ML-r2SCAN predicts that Ba₃ZrTe₅ (space group P-62c, No. 190) has an enthalpy of formation of -1.71 eV/atom.
ML-r2SCAN gives Ba₃Pa₃Mo₂SeO₁₈ (space group P1, No. 1) an estimated energy gap of 1.36 eV.
ML-r²SCAN+rVV10 predicts that monolayer Bi2Se3 on Rh(111) has a rigid work of separation of 1.67 J/m2.
ML-r2SCAN predicts that Li₃YGa₂ (space group C2/m, No. 12) has a modulus of rigidity (G) of 28.4 GPa.
ML-HSE06 gives a NaLa₂BN₆(1-10) slab (space group P-1, No. 2) (from the bulk band edges) a VBM depth below vacuum of 3.94 eV.
ML-r²SCAN+rVV10 predicts that glassy 80.2Al₂O₃–8.5Ta₂O₅–11.3SiO₂ (mol%) (remark: a learned potential made the glass) has a formation energy per atom of -3.18 eV/atom.
ML-r²SCANh gives Na3Ta2NbO9 (space group Pna21) an enthalpy of formation of -2.84 eV/atom.
ML-r2SCAN predicts that a GaNi/amorphous HfO₂ gate stack (remark: a learned potential made the glass) has an unrelaxed work of adhesion of 0.96 J/m2.
ML-HSE06 predicts that a Te vacancy defect (Vac_{Te}) in ordered CdTe₀.₂₅S₀.₇₅ (space group Pmn2₁, No. 31) (remark: further charges may be stable) has a (0/+1) donor level above the valence band of 1.13 eV.
an ML model of a dielectric-dependent hybrid with spin–orbit coupling predicts that the NaSbO₃/CaSnO₃ heterojunction grown on BaHf₀.₂₅Ti₀.₇₅O₃(001) (remark: this method failed a lab check) has a conduction-band edge of CaSnO₃ above that of NaSbO₃ of 1.73 eV.
ML-r²SCAN+rVV10 gives Ca₃PbSe₄ (space group Pmmm, No. 47) a modulus of rigidity (G) of 33.9 GPa.
ML-r2SCAN predicts that a neutral Ba vacancy defect (Vac_{Ba}) in BaNi (space group P6₃/mmc, No. 194) (at the Ba-rich extreme) has a ΔE_f of 1.78 eV.
ML-r²SCAN+rVV10 predicts that Ag2HgCd2 (space group I4/mmm) has an estimated energy gap of 0.00 eV.
an ML model of the study of a defect (r²SCAN, against HSE06's band edges) gives interstitial H (Hᵢ) in AgCuZnSiTe₄ (space group I-4, No. 82) (remark: further charges may be stable) a mid-gap defect formation energy in the most favourable chemical-potential limit of 1.61 eV.
ML-r²SCAN+rVV10 gives glassy P₄₉As₃₁Te₂₀ (remark: a learned potential made the glass) a mass density of 4.24 g/cm³.
ML-r2SCAN predicts that Sr₄GeTe₂ (space group Cc, No. 9) has an ion-clamped dielectric constant (r²SCAN) of 8.5.